Estimates, from a fitted model

compound | ML-estimated formation enthalpy [eV/at.]
Cs0.56Rb0.44SnI3, -1.00
MnHfN2, -1.34
NdNi0.08Co0.92O2.985 (Pnma), -2.57
YbMg3, -0.10
dithallium trisulfide, -0.24
In0.78Sn0.22 (I4/mmm), -0.05
Ni2OsSi, -0.33
MgCu2Cl6, -1.24